Learned estimates of DFT results for known or invented materials (not first-principles results):

RbCsCaH4 (space group #107) was studied in ML-r2SCAN, where its E(VB) − E(VB−1) equals 0.06 eV.
NaCl (space group Ia-3d) was studied in ML-r2SCAN, where its E(VB) − E(VB−1) equals 0.00 eV.
Within ML-r2SCAN+rVV10, C24H24O18Yb2 (space group #1) is found to have an E(VB) − E(VB−1) of 0.06 eV.
Within ML-r2SCAN, K12La3YSe12 (space group #44) is found to have an E(VB) − E(VB−1) of 0.00 eV.